Machine-learning estimates, not calculations

hexagonal GaS(0001)/trigonal Nd$_2$O$_2$S(0001) by ML-estimated r2SCAN+rVV10 -> W$_{sep}$ 0.36 J/m²
P-6m2 ZrTe(10-10) on F-43m GaP(110) by ML-estimated r2SCAN+rVV10 (remark: this method failed a lab check: work of separation) -> W$_{sep}$ 0.38 J/m²
Fm-3m ThP(100) on R-3m Ca2AsI(10-14) by ML-estimated r2SCAN+rVV10 (remark: this method failed a lab check: work of separation) -> W$_{sep}$ 0.54 J/m²
tetragonal TiAl(001)/cubic GaP(100) by ML-estimated r2SCAN+rVV10 (remark: this method failed a lab check: work of separation) -> W$_{sep}$ 3.92 J/m²